Output of a DFT surrogate for materials that may not exist:

Crystal; Symmetry; System; Functional; Result
MgO6SSr2; C2/m; -; ML-r²SCAN, averaged at 300 K, over all directions; mean hole mass 1.9 mₑ
AtClV; C2/m; -; ML-r²SCAN+rVV10; hole mass 8 m_e
CsO8Sr2TaU; C2/m; -; ML-DFT-r2SCAN; hole mass 4 m_e
MgAl2As2; R-3m; -; ML-r²SCAN+rVV10; hole mass 0.28 m_e
CrFeGe2S6Tl2; P-1; -; ML-r²SCAN+rVV10; hole mass 8 m_e
silver orthogermanate; P-1; -; ML-DFT-r2SCAN; hole mass 2.5 m_e
NiO4PtZn; Imma; -; ML-r²SCAN+U; hole mass 2.1 m_e
C14H30N2O14; P-1; -; ML-r²SCAN+rVV10; hole mass 11 m_e
strontium pyroantimonate; P321; -; an ML model of a calculation of effective masses (r²SCAN on HSE06's structure, without spin-orbit coupling); mean hole mass 7 mₑ
orthorhombic dicalcium germanide; -; -; ML-DFT-r2SCAN; hole mass 0.4 m_e
Rb4Na6Sc5Ni5F35; Cc; -; ML-r²SCAN+U; hole mass 37 m_e
Cl5Cs2RbTl2; Immm; -; ML-r²SCAN+rVV10; hole mass 1.0 m_e
B4LaW; Pbam; -; ML-DFT-r2SCAN; hole mass 0.5 m_e
FFeO3Sn; Amm2; -; ML-r²SCAN+U; hole mass 2.1 m_e
C12H12Cl3NO2; P-1; -; ML-r²SCAN+rVV10; hole mass 9 m_e
C10H8Cl2CdI2N2; P21/c; -; ML-r²SCAN+rVV10; hole mass 3 m_e
B3BaLiS6; Cc; -; ML-DFT-r2SCAN; hole mass 3 m_e
F6Na2O4SnV2; P4/mmm; -; ML-DFT-r2SCAN; hole mass 3.1 m_e
Be2CdK4Te5; Ibam; -; ML-r²SCAN+rVV10; hole mass 1.1 m_e
As38Be9Hg8Mg7Si16Sn; Cc; -; ML-DFT-r2SCAN; hole mass 0.6 m_e
F6MnRb2Zn; Fm-3m; -; ML-r²SCAN+U; hole mass 2.4 m_e
Br3ClPu; Imma; -; ML-r²SCAN+rVV10; hole mass 2.7 m_e
barium hexafluoroplatinate; R-3; -; ML-DFT-r2SCAN; hole mass 8 m_e
Rb2NbSI5; I4mm; -; ML-r²SCAN+rVV10; hole mass 0.9 m_e
GaPTeZn; R3m; carriers: both; ML-HSE06 with spin-orbit coupling where it matters, averaged at 300 K; mean hole mass in HSE06 0.3 mₑ
Ba2LaZn2TaO8; P4/mmm; -; ML-DFT-r2SCAN; hole mass 0.8 m_e
LaLi3N6U2; P1; -; ML-DFT-r2SCAN; hole mass 1.7 m_e
Sr2VMnO6; I4/mmm; -; ML-r²SCAN+U; hole mass 1.4 m_e
pyrochlore neodymium zirconate; -; -; ML-DFT-r2SCAN; hole mass 1.6 m_e
Cl8Cs2PbPu; P2/m; -; ML-r²SCAN+rVV10; hole mass 2.6 m_e
CoGaLa3S7; P63; -; ML-r²SCAN+rVV10; hole mass 5 m_e
La2CdSe4; C2/m; -; ML-r²SCAN+rVV10; hole mass 1.1 m_e